Machine-learning estimates, not calculations

When a Bi (0001)/HfSe2 (0001) stack is calculated with ML-estimated r2SCAN+rVV10 (remark: this method failed a lab check: work of separation), the work of separation W_sep is 0.35 J/m^2.

When a ThGe (100)/GaAs (100) stack is calculated with ML-estimated r2SCAN+rVV10 (remark: this method failed a lab check: work of separation), the work of separation W_sep is 1.3 J/m^2.

When an IrGe (101)/CaAgP (10-10) stack is calculated with ML-estimated r2SCAN+rVV10 (remark: this method failed a lab check: work of separation), the work of separation W_sep is 2.16 J/m^2.

We ran ML-estimated r2SCAN+rVV10 on Amm2 KNbO3(010) on Fm-3m SrF2(110) and found that its work of separation W_sep is 0.87 J/m^2.